formula  method  remark  electron barrier from the first layer into the second [eV]
Ba₀.₅Pb₀.₅HfO₃/CaSnO₃ heterostructure, pseudomorphic on LaGaO₃(001)  an ML model of a dielectric-dependent hybrid with spin–orbit coupling  this method failed a lab check  -0.04
β-AlIn₀.₂₅Ga₀.₇₅O₃/β-AlGaO₃ heterostructure, pseudomorphic on β-In₀.₂₅Ga₁.₇₅O₃(010)  an ML model of a dielectric-dependent hybrid with spin–orbit coupling  this method failed a lab check  0.40
β-In₀.₅Ga₁.₅O₃/β-Al₀.₅In₀.₂₅Ga₁.₂₅O₃ heterostructure, pseudomorphic on β-In₀.₅Sc₁.₅O₃(010)  an ML model of a dielectric-dependent hybrid with spin–orbit coupling  this method failed a lab check  0.67
NaSbO₃/YScO₃ heterostructure, pseudomorphic on CaZr₀.₅Ge₀.₅O₃(001)  an ML model of a dielectric-dependent hybrid with spin–orbit coupling  this method failed a lab check  3.95
SrZrO₃/BaZr₀.₅Sn₀.₅O₃ heterostructure, pseudomorphic on LaInO₃(001)  an ML model of a dielectric-dependent hybrid with spin–orbit coupling  this method failed a lab check  0.69
β-AlIn₀.₅Ga₀.₅O₃/β-Al₁.₅In₀.₅O₃ heterostructure, pseudomorphic on β-Al₁.₅In₀.₅O₃(010)  an ML model of a dielectric-dependent hybrid with spin–orbit coupling  this method failed a lab check  0.82
NaTa₀.₂₅Sb₀.₇₅O₃/KTa₀.₅Sb₀.₅O₃ heterostructure, pseudomorphic on SrTiO₃(001)  an ML model of a dielectric-dependent hybrid with spin–orbit coupling  this method failed a lab check  1.18
β-Al₀.₅In₀.₂₅Ga₁.₂₅O₃/β-Al₁.₂₅In₀.₂₅Ga₀.₅O₃ heterostructure, pseudomorphic on β-Ga₂O₃(001)  an ML model of a dielectric-dependent hybrid with spin–orbit coupling  this method failed a lab check  0.47
β-Al0.5In0.5GaO3/β-Al1.5In0.25Ga0.25O3 on β-Al0.25Ga1.75O3(010)  an ML model of a dielectric-dependent hybrid with spin–orbit coupling  this method failed a lab check  1.13
AgTaO₃/BaZr₀.₅Ti₀.₅O₃ heterostructure, pseudomorphic on NdScO₃(001)  an ML model of a dielectric-dependent hybrid with spin–orbit coupling  this method failed a lab check  0.25
β-AlIn₀.₂₅Ga₀.₇₅O₃/β-Al₁.₅In₀.₅O₃ heterostructure, pseudomorphic on β-Al₀.₅Ga₁.₅O₃(001)  an ML model of a dielectric-dependent hybrid with spin–orbit coupling  this method failed a lab check  0.25
KTa0.5Sb0.5O3/YLuO3 on YScO3(001)  an ML model of a dielectric-dependent hybrid with spin–orbit coupling  this method failed a lab check  2.14
Ba0.5Ca0.5Hf0.25Ti0.75O3/PbTiO3 on KTaO3(001)  an ML model of a dielectric-dependent hybrid with spin–orbit coupling  this method failed a lab check  -0.05
LaSc₀.₂₅In₀.₇₅O₃/La₀.₅Bi₀.₅LuO₃ heterostructure, pseudomorphic on KTaO₃(001)  an ML model of a dielectric-dependent hybrid with spin–orbit coupling  this method failed a lab check  -0.79
SrHfO₃/AgNbO₃ heterostructure, pseudomorphic on PrScO₃(001)  an ML model of a dielectric-dependent hybrid with spin–orbit coupling  this method failed a lab check  -2.90
KTa0.25Sb0.75O3/CaTiO3 on PbTiO3(001)  an ML model of a dielectric-dependent hybrid with spin–orbit coupling  this method failed a lab check  1.15
β-AlGaO₃/β-AlIn₀.₂₅Ga₀.₇₅O₃ heterostructure, pseudomorphic on β-Al₀.₂₅Ga₁.₇₅O₃(010)  an ML model of a dielectric-dependent hybrid with spin–orbit coupling  this method failed a lab check  -0.50
LaScO3/KTaO3 on La0.5Y0.5LuO3(001)  an ML model of a dielectric-dependent hybrid with spin–orbit coupling  this method failed a lab check  -2.47
β-In₀.₅Ga₁.₅O₃/β-Al₁.₂₅Ga₀.₇₅O₃ heterostructure, pseudomorphic on β-In₀.₂₅Ga₁.₇₅O₃(2̄01)  an ML model of a dielectric-dependent hybrid with spin–orbit coupling  this method failed a lab check  1.07
β-Al₀.₂₅In₀.₂₅Ga₁.₅O₃/β-Al₀.₅Ga₁.₅O₃ heterostructure, pseudomorphic on β-AlGaO₃(010)  an ML model of a dielectric-dependent hybrid with spin–orbit coupling  this method failed a lab check  0.57
PbTiO₃/La₀.₅Y₀.₅ScO₃ heterostructure, pseudomorphic on KTaO₃(001)  an ML model of a dielectric-dependent hybrid with spin–orbit coupling  this method failed a lab check  2.87
β-Al0.5Ga1.5O3/β-Al1.25Ga0.75O3 on β-Ga2O3(001)  an ML model of a dielectric-dependent hybrid with spin–orbit coupling  this method failed a lab check  0.72
Sr₀.₅Ca₀.₅SnO₃/Ba₀.₅Sr₀.₅TiO₃ heterostructure, pseudomorphic on SrSn₀.₅Ti₀.₅O₃(001)  an ML model of a dielectric-dependent hybrid with spin–orbit coupling  this method failed a lab check  -0.44
β-Al₁.₅In₀.₂₅Ga₀.₂₅O₃/β-Al₀.₅In₀.₅GaO₃ heterostructure, pseudomorphic on β-AlIn₀.₂₅Ga₀.₇₅O₃(2̄01)  an ML model of a dielectric-dependent hybrid with spin–orbit coupling  this method failed a lab check  -0.89
PbTiO₃/LaScO₃ heterostructure, pseudomorphic on SrSnO₃(001)  an ML model of a dielectric-dependent hybrid with spin–orbit coupling  this method failed a lab check  2.76
β-Al₀.₅In₀.₂₅Ga₁.₂₅O₃/β-Al₀.₅Ga₁.₅O₃ heterostructure, pseudomorphic on β-In₂O₃(001)  an ML model of a dielectric-dependent hybrid with spin–orbit coupling  this method failed a lab check  0.05
SrSn₀.₇₅Ti₀.₂₅O₃/Sr₀.₅Ca₀.₅Zr₀.₅Hf₀.₅O₃ heterostructure, pseudomorphic on K₀.₅Ag₀.₅TaO₃(001)  an ML model of a dielectric-dependent hybrid with spin–orbit coupling  this method failed a lab check  0.92
β-Al₀.₇₅In₀.₂₅GaO₃/β-Al₁.₂₅Ga₀.₇₅O₃ heterostructure, pseudomorphic on β-Al₀.₂₅Ga₁.₇₅O₃(2̄01)  an ML model of a dielectric-dependent hybrid with spin–orbit coupling  this method failed a lab check  0.52
KTaO₃/SrHfO₃ heterostructure, pseudomorphic on Ba₀.₅Pb₀.₅SnO₃(001)  an ML model of a dielectric-dependent hybrid with spin–orbit coupling  this method failed a lab check  2.38
Ca₀.₅Pb₀.₅TiO₃/Ba₀.₅Sr₀.₅HfO₃ heterostructure, pseudomorphic on La₀.₅Bi₀.₅ScO₃(001)  an ML model of a dielectric-dependent hybrid with spin–orbit coupling  this method failed a lab check  1.97
Sr₀.₅Pb₀.₅Zr₀.₅Hf₀.₅O₃/La₀.₅Bi₀.₅InO₃ heterostructure, pseudomorphic on BiIn₀.₇₅Lu₀.₂₅O₃(001)  an ML model of a dielectric-dependent hybrid with spin–orbit coupling  this method failed a lab check  -0.53
β-Al0.75Ga1.25O3/β-Al1.25In0.25Ga0.5O3 on β-Al0.25Ga1.75O3(001)  an ML model of a dielectric-dependent hybrid with spin–orbit coupling  this method failed a lab check  0.01